# Machine-learning estimates for possibly hypothetical materials

## Fm-3m Ag(100) on I4/mmm Bi2O2Te(112)
ML-r2SCAN+rVV10 with HSE06 band edges results
remark: this method failed a lab check
electron barrier: -0.45 eV

## P6₃/mmc GaS(0001) covered by I4/mcm Nb₅Ge₃(101)
ML-r2SCAN+rVV10 with HSE06 band edges results
remark: this method failed a lab check
electron barrier: 0.73 eV

## Im-3m V(110) on Pmc21 AlGaN2(010) [wurtzite (10-10)]
ML-r2SCAN+rVV10 with HSE06 band edges results
remark: this method failed a lab check
electron barrier: 1.64 eV

## P-3m1 NiTe2(0001) on P-3m1 AgScSe2(10-12), fit 3
ML-r2SCAN+rVV10 with HSE06 band edges results
remark: this method failed a lab check
electron barrier: 0.87 eV

## P4/nmm WO₃(001) covered by Pm-3n Nb₃Ge(100)
ML-r2SCAN+rVV10 with HSE06 band edges results
remark: this method failed a lab check
electron barrier: -0.93 eV

## P63/mmc Mg(0001) on P212121 Ag2SiO3(001)
ML-r2SCAN+rVV10 with HSE06 band edges results
remark: this method failed a lab check
electron barrier: 0.22 eV

## F-43m BP(110) covered by P4₂/mnm TaO₂(110)
ML-r2SCAN+rVV10 with HSE06 band edges results
remark: this method failed a lab check
electron barrier: 1.26 eV

## P-3m1 TiSe2(0001) on F-43m TaRuSb(110)
ML-r2SCAN+rVV10 with HSE06 band edges results
remark: this method failed a lab check
electron barrier: 0.72 eV

## Fm-3m Pd(110) on P63mc MgTe(10-10)
ML-r2SCAN+rVV10 with HSE06 band edges results
remark: this method failed a lab check
electron barrier: 1.86 eV

## R-3m NaErS₂(10-14) covered by R-3c Ti₂O₃(0001)
ML-r2SCAN+rVV10 with HSE06 band edges results
remark: this method failed a lab check; 4f levels left out
electron barrier: 0.36 eV

## Fm-3m SnF₃(100) covered by Pm-3m FeNi₃(111)
ML-r2SCAN+rVV10 with HSE06 band edges results
remark: this method failed a lab check
electron barrier: 1.35 eV

## P-1 Nb₂Se₉(001) covered by Pm-3m NbIr₃(110)
ML-r2SCAN+rVV10 with HSE06 band edges results
remark: this method failed a lab check
electron barrier: 0.74 eV

## Pnma SrSnO₃(010) covered by P6₃/mmc Hf(0001)
ML-r2SCAN+rVV10 with HSE06 band edges results
remark: this method failed a lab check
electron barrier: -0.20 eV

## Fm-3m Rh(111) on R-3c Cr2O3(0001)
ML-r2SCAN+rVV10 with HSE06 band edges results
remark: this method failed a lab check
electron barrier: 2.03 eV

## Fm-3m Co(110) on P-3m1 MgO2H2(0001), fit 2
ML-r2SCAN+rVV10 with HSE06 band edges results
remark: this method failed a lab check
electron barrier: 3.17 eV

## Fm-3m Cu(100) on Fd-3m Ca2Nb2O7(110)
ML-r2SCAN+rVV10 with HSE06 band edges results
remark: this method failed a lab check
electron barrier: 0.75 eV

## R-3m Sb₂Te₃(0001) covered by Pm-3m ScAl₃(110)
ML-r2SCAN+rVV10 with HSE06 band edges results
remark: this method failed a lab check
electron barrier: -0.22 eV

## F-43m VFeSb(110) covered by Cmcm CaTi₂O₄(001)
ML-r2SCAN+rVV10 with HSE06 band edges results
remark: this method failed a lab check
electron barrier: 0.73 eV

## I-42d ZnGeAs₂(110) covered by I4/mmm In(101)
ML-r2SCAN+rVV10 with HSE06 band edges results
remark: this method failed a lab check
electron barrier: 0.68 eV

## C2/c Nb₂O₅(100) covered by Im-3m Nb(110)
ML-r2SCAN+rVV10 with HSE06 band edges results
remark: this method failed a lab check
electron barrier: 0.32 eV

## Fd-3m MgRh₂O₄(100) covered by Ccce AuSn₄(010)
ML-r2SCAN+rVV10 with HSE06 band edges results
remark: this method failed a lab check
electron barrier: 1.70 eV

## P-62m Pd2Si(10-10) on P-4m2 Ga2AsP(100) [zincblende (110)]
ML-r2SCAN+rVV10 with HSE06 band edges results
remark: this method failed a lab check
electron barrier: 1.18 eV

## F-43m ScPtSb(100) covered by P6₃/mmc Ti₃Al(10-10)
ML-r2SCAN+rVV10 with HSE06 band edges results
remark: this method failed a lab check
electron barrier: 0.85 eV

## Fm-3m CaTe(100) covered by P6/mmm ZrB₂(10-11)
ML-r2SCAN+rVV10 with HSE06 band edges results
remark: this method failed a lab check
electron barrier: 0.60 eV

## R-3 Zn₂SiO₄(11-20) covered by Cmcm TiSi₂(021)
ML-r2SCAN+rVV10 with HSE06 band edges results
remark: this method failed a lab check
electron barrier: 1.30 eV

## R-3m Al₆O(0001) covered by P4₂/mnm IrO₂(100)
ML-r2SCAN+rVV10 with HSE06 band edges results
remark: this method failed a lab check
electron barrier: 1.08 eV

## P-4m2 Si₃Ge(112) [diamond structure (110)] covered by P6₃/mmc Er(10-11)
ML-r2SCAN+rVV10 with HSE06 band edges results
remark: this method failed a lab check; 4f levels left out
electron barrier: 0.36 eV

## P-6m2 ZrTe(10-11) on C2/c Lu2SiO5(11-1)
ML-r2SCAN+rVV10 with HSE06 band edges results
remark: this method failed a lab check
electron barrier: 1.38 eV

## Fm-3m CaS(100) covered by Fm-3m Al(110)
ML-r2SCAN+rVV10 with HSE06 band edges results
remark: this method failed a lab check
electron barrier: 0.77 eV

## P63/mmc PtSn(10-11) on Imma Zn2SnO4(010) [spinel (110)]
ML-r2SCAN+rVV10 with HSE06 band edges results
remark: this method failed a lab check
electron barrier: 0.56 eV

## R-3m RbLuSe₂(10-14) covered by Pbcn W₂C(010)
ML-r2SCAN+rVV10 with HSE06 band edges results
remark: this method failed a lab check
electron barrier: 0.81 eV

## R3c BiFeO₃(11-20) covered by I4/mmm VNi₃(101)
ML-r2SCAN+rVV10 with HSE06 band edges results
remark: this method failed a lab check
electron barrier: 1.10 eV